Estimated by a model fitted to DFT

At the ML-HSE06 level, O on Se's site next to Ti on W's site in bulk 2H-WSe2 shows a binding energy (positive if they attract) (O_Se(0) + Ti_W(-1) → O_Se–Ti_W(-1)) of 0.39 eV.

At the ML-predicted HSE06 level, Hf on Ga's site next to interstitial O in wurtzite GaN shows an energy released by the reaction Hf_Ga(+1) + O_i(0) → Hf_Ga–O_i(+1) of 0.6 eV.

According to surrogate r2SCAN, Ta in interstitial configuration [+1] in ZnTe (zinc-blende) has a long-range migration barrier of 1.36 eV.

At the estimated HSE06 level, the nearest-neighbour configuration of the Cr_i defect and the Lu_Hf substitutional defect in ferroelectric orthorhombic HfO2 (remark: shallow levels aren't counted) shows a 0/-1 level, VBM-referenced of 4.03 eV.

According to ML-estimated HSE06, sulfur on the oxygen site paired with substitutional tungsten on the silicon sublattice in sinoite (Si2N2O) has a binding energy (positive if they attract) (S_O(0) + W_Si(+1) → S_O–W_Si(+1)) of 0.79 eV.

According to ML-predicted HSE06, the -1 state of interstitial As in SiC in P63mc (4H) has an energy barrier for diffusion (excluding formation) of 1.92 eV.

According to estimated r2SCAN, La in interstitial configuration carrying total charge +3 in SiGe in F-43m (ordered zinc-blende) has a diffusion barrier of 1.51 eV.

At the ML-estimated r2SCAN level, the Mo_Ge-V_Ge pair in the -2 charge state in GeO2 in P42/mnm (rutile) shows a rate-limiting migration barrier of 3.24 eV.